These calculated values have been blurred a little, so none is exact

According to approximate HSE06, a complex of substitutional Hf on the Si sublattice and a V_Si vacancy in β-Si3N4 (remark: the host may rearrange around Hf_Si–v_Si(-2); Hf_Si–v_Si can rearrange into a lower defect; v_Si can rearrange into a lower defect) has a binding energy of the -2 complex of 1.1 eV.

At the approximate HSE06 level, the nearest-neighbour configuration of the Sr_Hf substitutional defect and C occupying one O site in Hf0.5Zr0.5O2 in hafnia's polar orthorhombic form, with Hf and Zr in alternate (001) planes (remark: the host may rearrange around C_O–Sr_Hf(+2); the host may rearrange around C_O(+4)) shows a defect-pair binding energy for C_O(+4) + Sr_Hf(-2) → C_O–Sr_Hf(+2) of 1.43 eV.

At the approximate HSE06 level, the nearest-neighbour pair of the B_Ge substitutional defect and In at a site normally held by Ge in germanium shows a neutral-state association energy of 0.01 eV.

At the approximate HSE06 level, N at an interstitial site and the Mn-on-Ga substitution on neighbouring sites in wurtzite GaN [P63mc] shows a binding energy at E_F = mid-gap of 1.6 eV.

According to approximate HSE06, the Be_B-Si_B complex in h-BN [P63/mmc] has a binding energy with the Fermi level at mid-gap of 1.21 eV.

According to approximate HSE06, F on the O sublattice and a single Al vacancy side by side in theta-Al2O3 (remark: v_Al(+2) can rearrange into a lower defect; the host may rearrange around v_Al(+2)) has a binding energy at E_F = the valence band's top of -0.16 eV.

According to approximate HSE06, the nearest-neighbour pair of Zr substituting for Si and one Hf atom in place of a host Si atom in α-quartz SiO2 has a binding energy (positive if they attract) (Fermi level at the valence band's top) of -0.01 eV.

According to approximate HSE06, Bi at a site normally held by Si next to a single H interstitial in diamond cubic Si [Fd-3m] has a binding energy (Fermi level at the valence band's top) of -0.61 eV.

At the approximate HSE06 level, B replacing an Al atom paired with Y at an Al site in wurtzite AlN shows a binding energy (positive if they attract) (Fermi level at the valence band's top) of 0.7 eV.

According to approximate HSE06, the first-neighbour pair formed by one N atom in place of a host O atom and Ti at a site normally held by Hf in HfO2 [Pca21] has a binding energy of the +1 complex of 1.03 eV.

At the approximate HSE06 level, the nearest-neighbour pair of the N_C substitutional defect and a vacancy on the C sublattice in 4H-SiC shows a pair binding energy at total charge 0 of 1.35 eV.

At the approximate HSE06 level, La on Zr's site next to N on O's site in monoclinic ZrO2 (remark: the host may rearrange around La_Zr–N_O(+4)) shows a complex binding energy, La_Zr(-1) + N_O(+5) → La_Zr–N_O(+4) of 2.16 eV.

According to approximate HSE06, Si on Ge's site next to Y on Ge's site in quartz-type GeO2 (remark: Si_Ge–Y_Ge can rearrange into a lower defect; the host may rearrange around Si_Ge–Y_Ge(+2); Y_Ge can rearrange into a lower defect; the host may rearrange around Y_Ge(+2); a lower state of Y_Ge(+2) may be missing) has a binding energy (positive if they attract) (Si_Ge(0) + Y_Ge(+2) → Si_Ge–Y_Ge(+2)) of 0.06 eV.

According to approximate HSE06, one O atom in an interstitial position with substitutional Si on the In site as its nearest neighbour in bixbyite In2O3 has a defect-pair binding energy for Si_In(+1) + O_i(-2) → Si_In–O_i(-1) of 1.16 eV.

At the approximate HSE06 level, the 1NN complex of the C_As substitutional defect with a single C atom replacing As in zinc-blende GaAs [F-43m] shows a binding energy (Fermi level at the valence band's top) of -0.76 eV.

At the approximate HSE06 level, a complex of an yttrium atom occupying a lanthanum site and a H_i interstitial in hexagonal La2O3 shows a binding energy of the pair in charge state -1 of 0.2 eV.

At the approximate HSE06 level, one Li atom in place of a host Ga atom and Fe substituting for Ga side by side in monoclinic Ga2O3 shows a binding energy (attraction positive) for Fe_Ga(0) + Li_Ga(0) → Fe_Ga–Li_Ga(0) of 0.26 eV.

At the approximate HSE06 level, a complex of the O monovacancy and the N-on-O substitution at nearest-neighbour separation in rhombohedral LaAlO3 [R-3c] shows a stabilization energy of the pair in N_O(-1) + v_O(+1) → N_O–v_O(0) of 0.28 eV.

According to approximate HSE06, N on O's site next to interstitial H in zincite (ZnO) has a binding energy (positive if they attract) (N_O(0) + H_i(+1) → N_O–H_i(+1)) of 0.18 eV.

At the approximate HSE06 level, a complex of tellurium replacing an antimony atom and a vacant gallium site in GaSb-I shows a charge-conserving binding energy for Te_Sb(+1) + v_Ga(-3) → Te_Sb–v_Ga(-2) of 1.25 eV.

At the approximate HSE06 level, a nearest-neighbor pair of an extra, interstitial H atom and substitutional Si on the Ga sublattice in InGaZnO4 [P2/m] (an ordered alloy) shows a binding energy (Fermi level at the conduction band's bottom) of -0.08 eV.